Estimates for ideal, clean interfaces

When cubic Na₂S(110) covered by trigonal BeF₂(101̄1) is calculated with ML-estimated r2SCAN+rVV10, the work of separation is 1.3 J/m². When the CuPd(110)–TiO₂(101) (rutile structure) interface is calculated with ML-estimated r2SCAN+rVV10 (remark: this method failed a lab check: a work of adhesion's change between two substrates), the work of separation is 1.1 J/m².